Machine-learning estimates, not calculations

film of hexagonal LiPd(10-11) on hexagonal Mg(0001) / estimated r2SCAN+rVV10 / work of separation per unit area 2.1 J/m2
film of fcc Al(111) on cubic Si(110) / estimated r2SCAN+rVV10 (remark: this method failed a lab check: work of separation) / work of separation per unit area 1.85 J/m2
film of orthorhombic Ti3B4(001) on tetragonal SnO2(100) / estimated r2SCAN+rVV10 (remark: this method failed a lab check: work of separation) / work of separation per unit area 3.79 J/m2
Pt3Sn(111) coating on AlF3(11−20) / estimated r2SCAN+rVV10 (remark: this method failed a lab check: a work of adhesion's change between two substrates) / interface separation energy 0.33 J/m2
film of rhombohedral NaInS2(10-14) on rhombohedral NaInSe2(01-12) / estimated r2SCAN+rVV10 / work of separation per unit area 0.31 J/m2
Au(111) on ThO2(111) (fluorite structure) / estimated r2SCAN+rVV10 (remark: this method failed a lab check: a work of adhesion's change between two substrates) / interface separation energy 0.74 J/m2
film of cubic V3Si(110) on hexagonal Pt2Si3(10-10) / estimated r2SCAN+rVV10 / work of separation per unit area 4.97 J/m2
film of α-Ga(111) on tetragonal CsN3(110) / estimated r2SCAN+rVV10 (remark: this method failed a lab check: work of separation) / work of separation per unit area 0.24 J/m2
film of hexagonal PtSn(10-10) on orthorhombic P(010) / estimated r2SCAN+rVV10 (remark: this method failed a lab check: work of separation) / work of separation per unit area 0.55 J/m2
film of NaCl-type ThGe(100) on hexagonal GaS(0001) / estimated r2SCAN+rVV10 (remark: this method failed a lab check: work of separation) / work of separation per unit area 0.46 J/m2
film of cubic Ir(111) on hexagonal YCu5(10-10) / estimated r2SCAN+rVV10 / work of separation per unit area 4.25 J/m2
Fm-3m Co2MnGa(100) on Pm-3m SrTiO3(110) / estimated r2SCAN+rVV10 (remark: this method failed a lab check: work of separation) / work of separation per unit area 1.79 J/m2